Approximate values from a learned model for possibly hypothetical materials (not simulated directly).

[ML-r2SCAN with HSE06 band edges] interface between RhIn and c-BN (001) (remark: this method failed a lab check): n-type Schottky barrier height = 3.52 eV
[ML-r2SCAN with HSE06 band edges] interface between TiNi2Ga and AlN (0001) (remark: this method failed a lab check): n-type Schottky barrier height = 2.50 eV
[ML-r2SCAN with HSE06 band edges] Rh2Sb on H-terminated diamond(001) (remark: this method failed a lab check): n-type Schottky barrier height = 4.91 eV
[ML-r2SCAN with HSE06 band edges] interface between ScB12 and Ga2AsSb (001) (remark: this method failed a lab check): n-type Schottky barrier height = 0.03 eV
[ML-r2SCAN with HSE06 band edges] interface between CuAl2 and AlGaN2 (000-1) (remark: this method failed a lab check): n-type Schottky barrier height = 1.46 eV
[ML-r2SCAN with HSE06 band edges] interface between CuZn and GaN (0001) (remark: this method failed a lab check): n-type Schottky barrier height = 1.12 eV
[ML-r2SCAN with HSE06 band edges] interface between ErBi and β-Ga2O3 (001) (remark: this method failed a lab check; 4f levels left out): n-type Schottky barrier height = -0.09 eV
[ML-r2SCAN with HSE06 band edges] VPt3 on ZnO(0001) (remark: this method failed a lab check): n-type Schottky barrier height = -0.60 eV
[ML-r2SCAN with HSE06 band edges] interface between ZrRh3 and F-terminated diamond (001) (remark: this method failed a lab check): n-type Schottky barrier height = 0.77 eV
[ML-r2SCAN with HSE06 band edges] interface between Zr3Ir and AlN (10-10) (remark: this method failed a lab check): n-type Schottky barrier height = 2.57 eV
[ML-r2SCAN with HSE06 band edges] interface between Mo3P and Si (110), with Cl segregation (remark: this method failed a lab check): n-type Schottky barrier height = 0.42 eV
[ML-r2SCAN with HSE06 band edges] Hf2Pd on GaN(000-1) (remark: this method failed a lab check): n-type Schottky barrier height = 0.59 eV